Crystal, Space group, Case, Method, Isotopically pure lattice thermal conductivity [W/(m K)]
CdCu2GeBi2Te4S3, P2_1/c, at T = 300 K, ML-r2SCAN+rVV10, 0.87
Sc2P3N7, Ia-3d, at T = 300 K, ML-r²SCAN, 9.4